Output of a DFT surrogate for known or invented materials

With ML-r²SCAN, we obtain for MgAl3InGa3Ni8 in Cm an estimated band gap of 0.00 eV.